Estimates, from a fitted model

Short answer: ML-estimated Young's modulus of CuAu2O4 is 140 GPa.

Short answer: ML-estimated Young's modulus of VZrCN is 410 GPa.